None of the values below was calculated or measured; each is a machine-learned estimate of what the named method would yield. Some random noise has been added.

When Rh(001) on ThO2(111) (fluorite structure) with 6.5 atoms/nm² of Mn where the two meet (remark: this method failed a lab check: a work of adhesion's change between two substrates) is treated with ML-r2SCAN+rVV10, the relaxed separation energy per unit area is about 1.6 J/m².
For the interface between Pd(001) and delafossite-type PtCoO2(11-20) containing a sheet density of 1.3e15 S atoms per cm² (remark: this method has passed no lab check, and failed one on pairs that react), the work of adhesion (energy per area to part the interface into relaxed surfaces, leaving the impurity where the energy is lower) at the ML-r2SCAN+rVV10 level of theory is 1.8 J/m².
Within the ML-r2SCAN approximation, the relaxed work of separation (impurity left on the energetically preferred surface) for Pt(001) on IrO2(100) (rutile structure) with Zr at an areal density of 4.7 nm^-2 trapped beneath the film (remark: not checked against measurements) takes the value 1.7 J/m2.
At the ML-r2SCAN+rVV10 level, the relaxed work of separation (cost per unit area of detaching the film, with the impurity on the more favourable face) for an overlayer of Au(111) on SnO2(110) (rutile structure) with Mn at 12.8 atoms per nm² at the buried interface (remark: this method failed a lab check: a work of adhesion's change between two substrates) is about 2.6 J/m2.
The table lists the ML-r2SCAN+rVV10 relaxed separation energy per unit area for monazite-type LaPO4(010) covered first with 5.4e14 S atoms per square centimetre and then with Sb(0001) (remark: this method failed a lab check: a work of adhesion's change between two substrates) as about 0.3 J/m².
According to ML-r2SCAN, the interfacial work of separation for Nb(110) on N-ended Ta2N(-12-11) (ε-Fe2N structure) with 7.8 atoms/nm² of Ti between them (remark: not checked against measurements) equals about 3.22 J/m².
If ML-r2SCAN+rVV10 is used for the Cu(111)/TiSi-ended Ti5Si3(0001) (Mn5Si3 structure) junction incorporating 8.4 atoms/nm² of C (remark: this method has passed no lab check, and failed one on pairs that react), the resulting work of adhesion (energy per area to part the interface into relaxed surfaces, leaving the impurity where the energy is lower) is 2.6 J/m².
For the Fe(110)/BaO-ended BaTiO3(001) (cubic perovskite structure) interface with an amount of B equivalent to 0.20 ML (remark: not checked against measurements), the relaxed separation work at the ML-r2SCAN level of theory is 1.2 J/m2.
Estimated film-substrate work of separation (including relaxation, with the impurity remaining on the surface where it is more stable) for the interface between Cu(111) and TiN(110) (rock salt structure) containing a sheet density of 4.8e14 B atoms per cm² (remark: this method has passed no lab check, and failed one on pairs that react) (ML-r2SCAN+rVV10): 2.98 J/m².
Here the relaxed separation work for Ag(111) in contact with Mo5Si3(101) (W5Si3 structure) across an interface containing an amount of H equivalent to 2/3 ML (remark: this method has passed no lab check, and failed one on pairs that react) is given by ML-r2SCAN+rVV10 as about 1.6 J/m².
If you need the separation energy per unit area (after relaxation, impurity kept on the side that minimizes the energy) for a film of Pd(001) on rock salt-type MgO(110) with N at 0.75 monolayer coverage at the interface (remark: not checked against measurements), ML-r2SCAN gives 0.09 J/m2.
We report the ML-r2SCAN+rVV10 film-substrate work of separation (including relaxation, with the impurity remaining on the surface where it is more stable) for MoSi2(110) (molybdenum disilicide structure) covered first with B at a dose of 4.2e14 cm^-2 and then with Zn(0001) (remark: this method has passed no lab check, and failed one on pairs that react) as 1.93 J/m2.
We report the ML-r2SCAN+rVV10 work of separation (relaxed, with the impurity staying on whichever surface gives the lower energy) for Bi(0001) in contact with W-ended WC(0001) (tungsten carbide structure) across an interface containing 5.1e14 C atoms per square centimetre (remark: this method has passed no lab check, and failed one on pairs that react) as 1.3 J/m2.
Based on ML-r2SCAN+rVV10, the interfacial work of separation (both surfaces relaxed, impurity retained by the one that binds it more strongly) for the Co(0001)/tetragonal zirconia-type HfO2(001) junction incorporating 7.1 Cl atoms per square nanometre (remark: this method failed a lab check: a work of adhesion's change between two substrates) is estimated at about 0.2 J/m².
